# Values estimated by a neural network for possibly hypothetical materials

[ML-r2SCAN+rVV10] K2AgVTe4 [No. 70], (010)-oriented surface: IP = 4.61 eV
[ML-DFT-r2SCAN] FePO4·H2O [No. 15], (13-1)-oriented surface: IP = 7.23 eV
[ML-DFT-r2SCAN] Hg3Ga2S2Br4 [No. 12], (11-1)-oriented surface: IP = 6.45 eV
[ML-r2SCAN+rVV10] ScI3 [No. 148], (11-23)-oriented surface: IP = 6.49 eV
[ML-r2SCAN+U] PbFeAs2O7 [No. 2], (010)-oriented surface: IP = 5.55 eV
[ML-DFT-r2SCAN] Ag2HgSnS4 [Pc], (010) surface: IP = 5.92 eV
[ML-r2SCAN+rVV10] Al5As3S3 [Pna21], (110) surface: IP = 6.09 eV
[ML-r2SCAN+rVV10] KBaVO4 [Pnma], (101) surface: IP = 5.29 eV
[ML-DFT-r2SCAN] Rb5Ta2Nb3O10F10 [No. 7], (010)-oriented surface: IP = 4.88 eV
[ML-r2SCAN+rVV10] CsTh2AsP2 [No. 164], (0001)-oriented surface: IP = 1.48 eV
[ML-DFT-r2SCAN] ordered Sc0.5Ga0.5N [No. 33], (100)-oriented surface: IP = 4.43 eV
[ML-DFT-r2SCAN] monoclinic PrSc3(BO3)4, (010)-oriented surface (remark: 4f levels left out): IP = 6.62 eV
[ML-DFT-r2SCAN] Ba12IrOs3O20 [No. 14], (20-1)-oriented surface: IP = 1.63 eV
[ML-DFT-r2SCAN] La5O2NTe4 [C2/m], (201) surface: IP = 4.61 eV
[ML-DFT-r2SCAN] Li4Mg2HfZr3N8 [No. 166], (10-11)-oriented surface: IP = 3.82 eV
[ML-r2SCAN+rVV10] Cs12Zn5GeSe12 [No. 1], (-111)-oriented surface: IP = 3.08 eV
[ML-r2SCAN+rVV10] PdGaGeIrTe2 [P21/c], (11-1) surface: IP = 5.03 eV
[ML-DFT-r2SCAN] CuBeGaSe3 [No. 122], (001)-oriented surface: IP = 5.08 eV
[ML-DFT-r2SCAN] Ca2Sn3O8 [No. 12], (31-1)-oriented surface: IP = 6.56 eV
[ML-r2SCAN+rVV10] SiI2Br [No. 12], (001)-oriented surface: IP = 6.69 eV
[ML-r2SCAN+rVV10] Al3IrS6 [No. 163], (0001)-oriented surface: IP = 5.73 eV
[ML-r2SCAN+rVV10] RbGaTe2 [No. 122], (110)-oriented surface: IP = 4.80 eV
[ML-DFT-r2SCAN] TiRa2O5 [No. 63], (021)-oriented surface: IP = 3.88 eV
[ML-DFT-r2SCAN] Ag2CdSiS2Se2 [C2], (100) surface: IP = 5.27 eV